ML estimates for materials that may not exist (not first-principles results)

Crystal, Space group, Case, Functional, Result
MoNbMn4, F-43m, -, ML-DFT-r2SCAN, interband contribution to ε_2 at 2 eV 30.1
tetragonal Ca₂SeF₂, "I4/mmm, tetragonal", -, ML-r2SCAN shifted to the HSE06 gap, RI at 589 nm (along c) 1.97
orthorhombic Ca₆HgAu₅, "Cmmm, orthorhombic", -, ML-DFT-r2SCAN, lowest plasmon frequency 10.3 eV
higher manganese silicide Mn₄Si₇, -, -, ML-r2SCAN+rVV10, total magnetic moment per atom 0.004 μ_B/atom
monoclinic Y₂CaO₄, "C2/m, monoclinic", at T = 300 K, ML-DFT-r2SCAN, lattice thermal diffusivity 2.53 mm²/s
hexagonal MgP, "P6̄2m, hexagonal", -, ML-r2SCAN+rVV10 and r2SCAN, thin-film piezo coefficient e31f (max.) 0.096 C/m²
triclinic MnTa₂TeO₇, "P1̄, triclinic", -, ML-r2SCAN+U, elastic constant C44 51.4 GPa
Ba2CuAuSb2, P-6m2, -, ML-r2SCAN+rVV10, longitudinal sound velocity v_L 3.64 km s⁻¹